Estimates, from a fitted model

For each compound: ML-estimated atomic volume Ω [Å³ per atom]; ML-estimated Debye θ [K]
BaRbAlF6 (P21/c, #14), 15.4 310
Ca16As9H5, 22 330
Sb0.4As1.6Se3, 26 180
H2Mn3O10Rb2V2, 13.5 350
Sr2SnS5 (P21212, #18), 25 270
CaFe3V3O13, 12.7 490
Li2.8As0.36Se0.64 (Fm-3m), 16.3 420
BaMn3V2H2O10, 12.2 400